| Compound | Symmetry | Method | Remark | Result |
|---|---|---|---|---|
| BaTlO2 | R-3c, No. 167 | ML-r2SCANh | without LO-TO splitting | maximum zone-center phonon frequency (no LO-TO splitting) 474 cm^-1 |
| crystalline Nb3ZrN4 on amorphous ZrO2 with 7 O/nm² between them | - | ML-r²SCAN | a learned potential made the glass; this method failed a lab check | Φ_m,eff 4.73 eV |
| rhombohedral GeTe(11-20)/SrH2(001) heterointerface | - | ML-r2SCAN+rVV10 with HSE06 band edges | - | valence band step from SrH2 to GeTe 2.17 eV |
| crystalline RuW on amorphous HfO2 | - | ML-r²SCAN | a learned potential made the glass; this method failed a lab check | Φ_m,eff 4.22 eV |